Q: What does ML-r2SCAN meta-GGA give for Dy deposited on β-Ga2O3(100)?
A: The interface energy is -6.87 J/m².

Task: estimate the ML model of a learned potential result for melt-quenched amorphous Al2O3–SiO2–Sc2O3 (49.2 mol% Al2O3, 41.3 mol% SiO2, 9.5 mol% Sc2O3).
Answer: density 2.81 g/cm³

Q: What does ML-HSE06 hybrid DFT give for Al3As3Se2S4O24 (P-4)?
A: The predicted band gap is 5.30 eV.

Task: estimate the ML-HSE06 with spin–orbit coupling result for the interface of AlAs with InP, strained to AlAs (001) (remark: this method failed a lab check).
Answer: hole barrier from the first layer into the second -0.24 eV

Task: estimate the ML model of a dielectric-dependent hybrid with spin–orbit coupling result for the interface of Pb0.5Ca0.5ZrO3 with PbTi0.75Zr0.25O3, strained to Ba0.5Pb0.5Hf0.75Ge0.25O3 (001) (remark: this method failed a lab check).
Answer: electron barrier from the first layer into the second -1.97 eV

Task: estimate the ML-r²SCAN with HSE06 band edges result for Pt2Si on ZnS(001) (remark: this method failed a lab check).
Answer: electron barrier 1.63 eV

Q: What does ML-r2SCAN meta-GGA give for Ba2Ru2Ge2C (C2/m)?
A: The phonon-limited resistivity at 300 K is 44.3 μΩ cm.

Q: What does ML-r²SCAN+rVV10 with HSE06 band edges give for Pnma HfSi(001) on R-3m Ba3As2O8(0001) (remark: this method failed a lab check)?
A: The electron barrier is 1.15 eV.